Estimated by a model fitted to DFT

With ML-r2SCAN+rVV10, we obtain for C2/m TaSb2(10-1) on P-3m1 Tm2O2S(0001) (remark: this method failed a lab check: work of separation) a work of interfacial separation of 0.7 J m-2.
With ML-r2SCAN+rVV10, we obtain for a film of Rh (100) on CsBr (100) (remark: this method failed a lab check: work of separation) a work of interfacial separation of 0.8 J m-2.
With ML-r2SCAN+rVV10, we obtain for a film of Ni₂B (101) on TiN (100) a work of interfacial separation of 2.3 J m-2.
Calculations on a film of Ti₃AlC (110) on Ba₃MgNb₂O₉ (112̄0) with ML-r2SCAN+rVV10 (remark: this method failed a lab check: work of separation) yield a work of interfacial separation of 2.4 J m-2.
With ML-r2SCAN+rVV10, we obtain for a film of MgTiO₃ (0001) on AcCl₃ (101̄0) a work of interfacial separation of 0.5 J m-2.
Calculations on R-3c NdAlO3(11-20) on P42/mnm FeGa3(101) with ML-r2SCAN+rVV10 yield a work of interfacial separation of 1.2 J m-2.
With ML-r2SCAN+rVV10, we obtain for Pnma MoGe2(001) on Pnma BaCO3(001) (remark: this method failed a lab check: work of separation) a work of interfacial separation of 0.7 J m-2.
Calculations on a film of NdB₃O₆ (101̄) on AlAs (100) with ML-r2SCAN+rVV10 yield a work of interfacial separation of 0.9 J m-2.
Calculations on a film of PdAs₂ (111) on Bi₄Te₃ (101̄4) with ML-r2SCAN+rVV10 (remark: this method failed a lab check: work of separation) yield a work of interfacial separation of 1.3 J m-2.
With ML-r2SCAN+rVV10, we obtain for P63/mmc Nb4AlC3(0001) on P63mc BeO(10-10) (remark: this method failed a lab check: work of separation) a work of interfacial separation of 1.4 J m-2.
With ML-r2SCAN+rVV10, we obtain for Im-3m Li(100) on Im-3m Ta(110) a work of interfacial separation of 2 J m-2.
With ML-r2SCAN+rVV10, we obtain for the interface between Ni (001) and SrMoO₃ (110) (remark: this method has passed no lab check, and failed one on pairs that react) a work of separation (WoS) of 2.3 J m-2.
Calculations on a film of TiC (100) on TiGe₂ (111) with ML-r2SCAN+rVV10 yield a work of interfacial separation of 1.7 J m-2.
With ML-r2SCAN+rVV10, we obtain for a film of δ-NbN (100) on cubic GaN (110) (remark: this method failed a lab check: work of separation) a work of interfacial separation of 2.2 J m-2.
Calculations on P6/mmm LaCu2(10-11) on Fm-3m ScB12(100) with ML-r2SCAN+rVV10 yield a work of interfacial separation of 3.1 J m-2.
Calculations on a film of BaO₂H₂ (001) on InSe (0001) (P6₃/mmc) with ML-r2SCAN+rVV10 yield a work of interfacial separation of 0.3 J m-2.
Calculations on a film of Ta₄AlC₃ (0001) on As₂Te₃ (100) with ML-r2SCAN+rVV10 (remark: this method failed a lab check: work of separation) yield a work of interfacial separation of 2.8 J m-2.
Calculations on a film of Ba₃GeO (010) on FeS₂ (100) with ML-r2SCAN+rVV10 yield a work of interfacial separation of 1.1 J m-2.
Calculations on a film of Ni₅Ge₃ (100) on BaF₂ (110) with ML-r2SCAN+rVV10 (remark: this method failed a lab check: work of separation) yield a work of interfacial separation of 0.6 J m-2.
Calculations on Al(111) on GeO2(110) (rutile structure) with ML-r2SCAN+rVV10 (remark: this method failed a lab check: a work of adhesion's change between two substrates) yield a work of separation (WoS) of 1.5 J m-2.
With ML-r2SCAN+rVV10, we obtain for Ca(001) on TiO2-ended SrTiO3(001) (cubic perovskite structure) (remark: this method failed a lab check: a work of adhesion's change between two substrates) a work of separation (WoS) of 2.6 J m-2.
With ML-r2SCAN+rVV10, we obtain for a film of HfMo₂ (111) on Cr₂AlC (0001) a work of interfacial separation of 5.5 J m-2.
Calculations on the interface between Li (110) and CaTiO₃ (100) with ML-r2SCAN+rVV10 (remark: this method failed a lab check: a work of adhesion's change between two substrates) yield a work of separation (WoS) of 1.4 J m-2.
Calculations on a film of Li (110) on SnTe (100) with ML-r2SCAN+rVV10 (remark: this method failed a lab check: work of separation) yield a work of interfacial separation of 1.3 J m-2.